Machine-learning estimates, not calculations

| Formula | Functional | Remark | Work of separation [J/m²] |
|---|---|---|---|
| hexagonal Na3Sb (10-10)/perovskite YScO3 (110) | ML-estimated r2SCAN+rVV10 | - | 1.1 |
| trigonal SrZn2P2 (0001)/trigonal La2O2S (0001) | ML-estimated r2SCAN+rVV10 | - | 1.57 |
| tetragonal Sr2Nb5O9 (001)/cubic ZnGa2O4 (100) | ML-estimated r2SCAN+rVV10 | this method failed a lab check: work of separation | 2.32 |
| cubic HfC (100)/TiSi2 (010) (Cmcm) | ML-estimated r2SCAN+rVV10 | - | 2.7 |
| Cmc21 ZrGeTe4(010) on P42/mnm SnO2(100) | ML-estimated r2SCAN+rVV10 | - | 0.24 |
| Pm-3m LuMg(100) on Fd-3m YRh2(110) | ML-estimated r2SCAN+rVV10 | - | 4.36 |
| tetragonal AgInSe2 (110)/perovskite LaLuO3 (100) | ML-estimated r2SCAN+rVV10 | - | 1.07 |
| Pt3Sn (111)/CaWO4 (001) interface | ML-estimated r2SCAN+rVV10 | this method failed a lab check: a work of adhesion's change between two substrates | 0.49 |